Machine-learning estimates, not calculations

We ran surrogate HSE06 on Ag on Ti's site next to N on O's site in anatase TiO2 (I41/amd) and found that its binding energy E_b ((Ag_Ti-N_O) (q = +2) formed from Ag_Ti (q = -3) + N_O (q = +5), energy released on pairing) is 2.41 eV.
We ran ML-estimated HSE06 on Mn on Zn's site next to Te on O's site in InGaZnO4 (P2/m) (an ordered alloy) and found that its binding energy E_b ((Mn_Zn-Te_O) (q = +1) formed from Mn_Zn (q = +1) + Te_O (q = 0), energy released on pairing) is 0.61 eV.
We ran ML-HSE06 on interstitial Li next to interstitial Li in zinc-blende GaAs (F-43m) and found that its binding energy E_b ((Liᵢ-Liᵢ) (q = 0) formed from Liᵢ (q = +1) + Liᵢ (q = +1) + 2 e⁻, energy released on pairing) is -0.12 eV.
When Ba_Hf–Oᵢ in baddeleyite-type hafnium oxide is calculated with surrogate HSE06, the binding energy E_b (Fermi level at the host's own trapped hole's level, energy released on pairing) is 0.13 eV.
We ran ML-HSE06 on Cd on W's site next to interstitial H in 2H-WS2 (P63/mmc) and found that its binding energy E_b (p-type limit, E_F = E_v, energy released on pairing) is 0.86 eV.
When Fe_Be–Kᵢ in alpha-beryllium oxide is calculated with surrogate HSE06, the binding energy E_b ((Fe_Be-Kᵢ) (q = +1) formed from Fe_Be (q = 0) + Kᵢ (q = +1), energy released on pairing) is 0.22 eV.
When Sb_Si–Oᵢ in 4H-silicon carbide is calculated with ML-predicted HSE06, the binding energy E_b (E_F = E_v + E_g/2, energy released on pairing) is -0.06 eV.
We ran ML-estimated HSE06 on Na_In–Fᵢ in bixbyite indium oxide and found that its binding energy E_b ((Na_In-Fᵢ) (q = -3) formed from Na_In (q = -2) + Fᵢ (q = -1), energy released on pairing) is -0.39 eV.
We ran ML-predicted HSE06 on In_Al–Mg_Al in AlN (aluminum nitride) and found that its binding energy E_b ((In_Al-Mg_Al) (q = 0) formed from In_Al (q = 0) + Mg_Al (q = 0), energy released on pairing) is 0 eV.
We ran ML-predicted HSE06 on Cl_O–Zr_La in hexagonal lanthanum oxide (P-3m1) and found that its binding energy E_b (n-type limit, E_F = E_c, energy released on pairing) is 0.75 eV.
When Ca on Zn's site next to Na on Zn's site in zinc-blende ZnS (F-43m) is calculated with surrogate HSE06, the binding energy E_b (neutral defects, energy released on pairing) is 0.12 eV.
We ran surrogate HSE06 on B_Ge–Coᵢ in Ge (germanium) and found that its binding energy E_b (neutral defects, energy released on pairing) is 1.14 eV.
We ran estimated HSE06 on Sb on Si's site next to Se on Si's site in diamond cubic Si (Fd-3m) and found that its binding energy E_b ((Sb_Si-Se_Si) (q = +1) formed from Sb_Si (q = +1) + Se_Si (q = 0), energy released on pairing) is 0.65 eV.
When La on Zr's site next to Zn on Zr's site in monoclinic ZrO2 (P21/c) is calculated with surrogate HSE06, the binding energy E_b ((La_Zr-Zn_Zr) (q = -3) formed from La_Zr (q = -1) + Zn_Zr (q = -2), energy released on pairing) is 0.01 eV.
We ran ML-estimated HSE06 on Cd_Ga–P_Ga in GaN (gallium nitride) and found that its binding energy E_b (neutral defects, energy released on pairing) is 3.54 eV.
When Fe_Mo–Sr_Mo in molybdenite (molybdenum disulfide) (P6₃/mmc) is calculated with ML-predicted HSE06, the binding energy E_b ((Fe_Mo-Sr_Mo) (q = -2) formed from Fe_Mo (q = 0) + Sr_Mo (q = -2), energy released on pairing) is 0.04 eV.
When Y_Al–Beᵢ in α-alumina is calculated with estimated HSE06, the binding energy E_b ((Y_Al-Beᵢ) (q = -2) formed from Y_Al (q = 0) + Beᵢ (q = 0) + 2 e⁻, energy released on pairing) is 0.58 eV.
When F_O–Liᵢ in β-gallium oxide (C2/m) is calculated with ML-predicted HSE06, the binding energy E_b ((F_O-Liᵢ) (q = +2) formed from F_O (q = +1) + Liᵢ (q = +1), energy released on pairing) is -0.39 eV.
When Cl_O–Y_Si in zircon (ZrSiO₄) is calculated with ML-predicted HSE06, the binding energy E_b ((Cl_O-Y_Si) (q = +1) formed from Cl_O (q = +1) + Y_Si (q = 0), energy released on pairing) is 0.97 eV.
We ran ML-HSE06 on Cd_Mg–V_Mg in MgO (magnesium oxide) and found that its binding energy E_b (p-type limit, E_F = E_v, energy released on pairing) is 0.33 eV.
When Br_O–C_O in quartz (silica) (P3₂21) is calculated with ML-predicted HSE06, the binding energy E_b (E_F = E_v + E_g/2, energy released on pairing) is 1.47 eV.
When V_O–Liᵢ in rutile germanium dioxide is calculated with estimated HSE06, the binding energy E_b (n-type limit, E_F = E_c, energy released on pairing) is 0.69 eV.
When Ag on Si's site next to interstitial Mn in zinc-blende SiGe (F-43m) (an ordered alloy) is calculated with surrogate HSE06, the binding energy E_b ((Ag_Si-Mnᵢ) (q = +1) formed from Ag_Si (q = 0) + Mnᵢ (q = +1), energy released on pairing) is 1.04 eV.
We ran ML-HSE06 on Be_C–Zn_C in cubic C (carbon) (Fd-3m) and found that its binding energy E_b (neutral defects, energy released on pairing) is 5.25 eV.
We ran ML-predicted HSE06 on Ag_Zr–W_Hf in monoclinic HfZrO₄ (HZO) (Pc) (ordered alloy phase) and found that its binding energy E_b ((Ag_Zr-W_Hf) (q = +2) formed from Ag_Zr (q = 0) + W_Hf (q = +2), energy released on pairing) is 0.36 eV.
When Sc_Sn–Liᵢ in tetragonal rutile tin dioxide is calculated with ML-predicted HSE06, the binding energy E_b (neutral defects, energy released on pairing) is 2.75 eV.
We ran surrogate HSE06 on Br_O–V_O in cubic scandium oxide (Ia-3) and found that its binding energy E_b (neutral defects, energy released on pairing) is 0.75 eV.
We ran surrogate HSE06 on Ag_Sr–Ge_Sr in tetragonal strontium titanate (I4/mcm) and found that its binding energy E_b ((Ag_Sr-Ge_Sr) (q = +3) formed from Ag_Sr (q = +1) + Ge_Sr (q = +2), energy released on pairing) is 0.27 eV.
We ran surrogate HSE06 on Beᵢ–Clᵢ in tetragonal tin monoxide and found that its binding energy E_b ((Beᵢ-Clᵢ) (q = +1) formed from Beᵢ (q = +2) + Clᵢ (q = -1), energy released on pairing) is 1 eV.
We ran ML-HSE06 on La on In's site next to Te on As's site in CuAu-I ordered InGaAs2 (P-4m2) (an ordered alloy) and found that its binding energy E_b ((La_In-Te_As) (q = +1) formed from La_In (q = 0) + Te_As (q = +1), energy released on pairing) is 0.03 eV.
We ran ML-estimated HSE06 on Nb_Y–Cᵢ in C-type yttrium oxide and found that its binding energy E_b ((Nb_Y-Cᵢ) (q = 0) formed from Nb_Y (q = +1) + Cᵢ (q = -1), energy released on pairing) is 2.02 eV.
When Cl_Se–Kᵢ in ZnSe (zinc selenide) is calculated with ML-estimated HSE06, the binding energy E_b (neutral defects, energy released on pairing) is -0.11 eV.